# Approximate values from a learned model

Calculations on an Al2O3(11-23) (R-3c)/SrMg2Sb2(0001) (P-3m1) stack with ML-r²SCAN+rVV10 (remark: this method failed a lab check) yield a work of separation per unit area of 1.84 J/m^2.

With ML-DFT-r2SCAN, we obtain for AuCuSi (#216) an elastic shear modulus of 19.8 GPa.

Calculations on the (116) surface plane of FISn2Sr5 (#140) with ML-RPBE yield a DFT (RPBE) adsorption energy for N* of -0.12 eV.

Calculations on AsGa3Se3 (#8) with ML-r²SCAN+rVV10 yield an elastic shear modulus of 29.1 GPa.

Calculations on Rh alloyed with F (T = 600 K) with ML-DFT-r2SCAN yield a free energy of grain boundary segregation of -1.39 eV.

With ML-PBEsol+U, we obtain for Ag3Au8F32Rh (#12) an ε(0) of 6.38.

With ML-DFT-HSE06, we obtain for the (201) surface of Ca3Al6N8 (Pbam) (from the bulk band edges) a VBM depth below vacuum of 4.46 eV.

Calculations on the (11-20) surface plane of RuSbTi4 (#156) with ML-DFT-r2SCAN yield a WF of 4.07 eV.